Machine-learning estimates, not calculations

corundum (Al2O3), interstitial O beside a Cl_O substitution / ML-predicted HSE06 (remark: shallow levels aren't counted) / energy of the +2/+1 transition above the valence band top 0.76 eV
wurtzite AlN in P63mc, first-neighbour pair formed by interstitial Fe and Ca occupying one Al site / ML-predicted HSE06 (remark: shallow levels aren't counted) / position of the 0/-1 level above the VBM 4.02 eV